Approximate values: calculated results with some random noise added.

The short answer is that the approximate HSE shift of the band offsets (Al0.25Ga0.75As less GaAs) for In in place of Al or Ga at the interface of Al0.25Ga0.75As on GaAs(001) (1.56×10¹⁴ per cm²) is about -0.01 eV.
The approximate r²SCAN functional places the segregation energy (from the interior of GaN) for Al0.25Ga0.75N on (0001) GaN with S substitution for N at the interface (areal density 2.85 × 10¹⁴ cm⁻²) at 0.0 eV.
For a vacant scandium site adjacent to a hydrogen interstitial defect (Va(Sc)–H(i)) in bixbyite scandium oxide, the binding energy (positive if they attract) (v_Sc(-3) + H_i(-1) → v_Sc–H_i(-4)) expected from approximate r²SCAN is about -0.95 eV.
As for Mg in place of Ga or In at the interface of In0.25Ga0.75As on GaAs(001) (1.56×10¹⁴ per cm²), the segregation energy (from the interior of In0.25Ga0.75As) with approximate HSE comes out at about 0.03 eV.
The approximate HSE functional places the metastable transition level below conduction band (+4/+3) for a vacant tellurium site adjacent to a vacant tellurium site (Va(Te)–Va(Te)) in zinc-blende cadmium telluride at about 0.99 eV.
Approximate HSE predicts the metastable transition level below conduction band (+1/0) for a sulfur-on-oxygen substitution adjacent to a hydrogen interstitial defect (S(O)–H(i)) in monoclinic hafnium oxide (P21/c, no. 14) (remark: a level of S_O–H_i may be missing) to be about 0.7 eV.
[approximate r2SCAN (Ansatz, unrelaxed)] The shift of the electron barrier for S for Si in plane 2 (site 1, with 1 Ti and 4 Si as neighbours) at a contact of amorphous Ti0.50Si0.50 on Si, sample 11 is -0.12 eV.
Within the approximate r²SCAN approximation, the partition energy (inside Ge less inside Si) for Bi replacing Ge or Si at the interface between Ge and the Si(001) substrate (areal density 1.69 × 10¹⁴ cm⁻²) takes the value about 0.06 eV.
Approximate HSE06 + spin-orbit coupling | Zn0.125Mg0.875S0.625Te0.375/Zn0.8125Cd0.1875Se0.1875Te0.8125 on GaSb(001) | electron barrier from the first layer into the second | about -0.19 eV
Our approximate r2SCAN+rVV10 with HSE06 band edges estimate of the electron barrier for Ni (111) on a PbO (001) (litharge type) substrate is about 0.6 eV.
Within approximate HSE, the migration barrier (in all three dimensions) for gallium hopping between interstitial positions in tetragonal SrTiO3 (strontium titanate) (I4/mcm, no. 140, tetragonal, +3 charge state) comes to about 0.1 eV.
